Neural-network predictions for materials that may not exist.

| compound | space group | functional | remark | result |
|---|---|---|---|---|
| amorphous Si81Zn19 oxide | - | ML-r2SCAN with HSE06's shift | a learned potential made the glass; this method failed a lab check | predicted Tauc gap 5.26 eV |
| tetragonal Nd4ZnBi4 intermetallic | No. 137 | ML-r2SCAN+rVV10 | - | plasma frequency 1.81 eV |
| tetragonal WSi2(001)/trigonal BaMg2As2(10-11) | - | ML-r2SCAN+rVV10 with HSE06 band edges | this method failed a lab check | electron barrier 0.56 eV |
| rhombohedral AgIIn27Sb27 | No. 146 | ML-HSE06 hybrid DFT | - | predicted band gap 0.14 eV |